Output of a DFT surrogate for materials that may not exist (not calculations):

1. Sc₁₇O₂₁N₃ [P1], point defect Oᵢ: ML-HSE06 (remark: further charges may be stable) donor level (+/0) above E_v 0.57 eV
2. SbC [Cmcm], (111) surface: an ML model of the study of adsorption in HSE06+D4 (starting from r2SCAN's structures) HSE06-D4 E_ad of O 0.85 eV
3. lithium yttrium bismuth oxide (Li₈Y₆Bi₄O₁₉) [P3̄1m], (101̄1) face, from the bulk band edges: ML-HSE06 E_vac − E_VBM 5.00 eV
4. Ta₅Si₃/ZnSe(001) metal-semiconductor junction: ML-r²SCAN interfacial energy 1.33 J/m^2